Rough figures, taken from calculations and perturbed at random.

With exchange and correlation described by approximate r²SCAN, the energy relative to the main interface site (in place of Ga, in the interior of GaN) for Sc substituting for Al or Ga at the Al0.25Ga0.75N/GaN(0001) interface (at a coverage of 2.85 × 10¹⁴ atoms cm⁻²) is 0.0 eV.
Approximate HSE06 predicts the binding energy (positive if they attract) (between neutral defects) for the Li(Zn)–F(i) center in IGZO (InGaZnO4) (P2/m, ordered alloy) (remark: Li_Zn–F_i(0) can rearrange into a lower defect; Li_Zn–F_i can rearrange into a lower defect; F_i can rearrange into a lower defect) to be about 0.79 eV.
Approximate r2SCAN+rVV10 with HSE06 band edges puts the electron barrier for Pnnm NiSb2(010) on I41/amd TiO2(101) (remark: this method failed a lab check: a barrier's change between two metals on one substrate) at 0.27 eV.
We consider the As impurity occupying Si site 9 in the amorphous Ti0.50Si0.50 contact film on Si (sample 1, neighbouring atoms: 6 Ti and 3 Si), for which the approximate r2SCAN (Ansatz, unrelaxed, k points: 4) segregation energy from the bulk is -0.7 eV.
Estimated partition energy (inside AlN less inside GaN) for Mn substituting for Al or Ga at the AlN/GaN(0001) interface (at a coverage of 2.85 × 10¹⁴ atoms cm⁻²) (remark: a nearly equal site gives another shift) (approximate r²SCAN): about -0.18 eV.
We report the approximate r2SCAN+rVV10 with HSE06 band edges conduction offset (film less substrate) for Cmcm InI(010) on 4H SiC(10-10) as -0.74 eV.
The approximate r²SCAN value of the segregation energy (from the interior of In0.5Ga0.5P) for Fe substituting for Al, Ga or In at the In0.5Al0.5P/In0.5Ga0.5P(001) interface (at a coverage of 1.55 × 10¹⁴ atoms cm⁻²) is 0.02 eV.
